| compound | symmetry | functional | bulk modulus K [GPa] |
|---|---|---|---|
| hexagonal LaScGa4 | No. 191 | ML-r2SCAN | 78 |
| tetragonal Ba2RuO5 | No. 107 | ML-r2SCAN | 52 |
| orthorhombic HfTiMn2N | No. 71 | ML-r2SCAN | 133 |
| orthorhombic Y4RhAl | No. 28 | ML-r2SCAN | 60 |
| NH4Mn(HSeO3)2Cl | P212121 | ML-r²SCAN+U | 31 |
| orthorhombic LiY3Se4 | No. 65 | ML-r²SCAN+rVV10 | 71 |
| monoclinic Sr3Th2Zr2Ag3As7 | No. 11 | ML-PBEsol | 73 |
| Ra2As | P-3m1 | ML-r²SCAN+rVV10 | 12 |
| Y7Ti14Zn11 | C222 | ML-r2SCAN | 85 |
| monoclinic Ca4La3Ga12Rh2 | No. 12 | ML-r2SCAN | 67 |
| tetragonal Zn6GaCu6SnAu6 | No. 115 | ML-r2SCAN | 127 |
| tetragonal Y6Zr3Ag6F14 | No. 99 | ML-r2SCAN | 85 |
| monoclinic Tl2Ca2O5 | No. 12 | ML-r2SCAN | 111 |
| hexagonal Y6CoGa2 | No. 189 | ML-r2SCAN | 57 |
| Ho15U2In6SnBi9 | R3m | ML-r2SCAN | 61 |
| tetragonal Cr2CoRh | No. 139 | ML-r2SCAN | 149 |
| monoclinic MgY2ScSe4 | No. 10 | ML-r2SCAN | 78 |
| cubic La3RhS3 | No. 214 | ML-r²SCAN+rVV10 | 71 |
| monoclinic In4WOs | No. 12 | ML-r2SCAN | 108 |
| trigonal Sr7Zn5F24 | No. 154 | ML-r2SCAN | 76 |
| trigonal W2MoSe2S4 | No. 156 | ML-r²SCAN+rVV10 | 55 |
| Cs9ZnHg2H15 | I4/mcm | ML-r2SCAN | 13 |
| monoclinic Ba15CaO4F24 | No. 8 | ML-r2SCAN | 55 |
| orthorhombic Ta3Al5 | No. 63 | ML-r2SCAN | 157 |